A machine-learned model estimated all of the following values to approximate the stated functional; they are not calculations or measurements. Some random noise has been added.

Question: For a layer of Re(0001) on a substrate of HfO2(101) (tetragonal zirconia structure) with 4.5e14 hydrogen atoms per square centimetre sandwiched between them (remark: not checked against measurements), what is the impurity-modified work of separation in ML-estimated r2SCAN? Answer: 0.80 J/m2.
ML-estimated r2SCAN puts the relaxed work of separation for an interface holding 13.8 hydrogen atoms per square nanometre between V(110) and LaInO3(100) (orthorhombic perovskite type) (remark: not checked against measurements) at 1.3 J/m2.
The ML-estimated r²SCAN+rVV10 prediction for the relaxed work of separation (impurity left on the energetically preferred surface) of the Cu(111)/Al-ended Nb2AlC(0001) (211 MAX type) interface after the addition of 1/2 ML of chlorine (remark: this method has passed no lab check, and failed one on pairs that react) is 0.47 J/m2.
The entry for Ta(110) on HfO2(-111) (baddeleyite structure) with 11.5 atoms/nm² of boron where the two meet (remark: not checked against measurements) records the ML-estimated r2SCAN relaxed separation energy per unit area as 0.4 J/m2.
When CoAl(110) on TiO2(101) (rutile structure) with a sheet density of 1.2e15 fluorine atoms per cm² where the two meet (remark: not checked against measurements) is treated with ML-estimated r2SCAN, the relaxed work of separation (impurity left on the energetically preferred surface) is about 0.8 J/m2.
Here the relaxed work of adhesion for the Ag(001)/Al-ended Ti2AlN(0001) (211 MAX type) interface after the addition of 5.5 atoms/nm² of boron (remark: this method has passed no lab check, and failed one on pairs that react) is given by ML-estimated r²SCAN+rVV10 as 1.4 J/m2.
Here the relaxed work of separation for the Au(001)/Sc2O3(110) (bixbyite type) boundary decorated with sulfur impurities at 5.9e14 cm⁻² (remark: this method failed a lab check: a work of adhesion's change between two substrates) is given by ML-estimated r²SCAN+rVV10 as 0.53 J/m2.
If you need the impurity-modified work of separation for W(110) in contact with Mo-ended Mo2B(001) (CuAl2 type) across an interface containing 6.5 carbon atoms per square nanometre (remark: not checked against measurements), ML-estimated r2SCAN gives 4.8 J/m2.
[ML-estimated r2SCAN] The work of separation (relaxed separated slabs minus the joined interface, per unit area, with the impurity on its preferred side) for a film of Cu(001) on TiSi-ended Ti5Si3(0001) (Mn5Si3 type) with 10.5 atoms of nitrogen per square nanometre at the interface (remark: not checked against measurements) is 1.2 J/m2.
ML-estimated r2SCAN relaxed work of adhesion for Mo(110) on SiO2(0001) (quartz structure) with 9.7 atoms of fluorine per square nanometre between them (remark: not checked against measurements): 0.21 J/m2.
The ML-estimated r2SCAN prediction for the film-substrate work of separation (including relaxation, with the impurity remaining on the surface where it is more stable) of Ti5Si3(10-10) (Mn5Si3 type) covered first with 1.36 ML of boron and then with In(101) (remark: not checked against measurements) is about 1.31 J/m2.
For the Sn(100)/CoSi2(110) (fluorite type) interface after the addition of oxygen at a dose of 5.9e14 cm^-2 (remark: not checked against measurements), the relaxed work of adhesion at the ML-estimated r2SCAN level of theory is 0.9 J/m2.
